Machine-learning estimates, not calculations

Q: What does ML-estimated r²SCAN+rVV10 give for R-3m KHoS2(10-14) on Cmc21 Sr2Nb2O7(010)?
A: The interface separation energy is 0.81 J m⁻².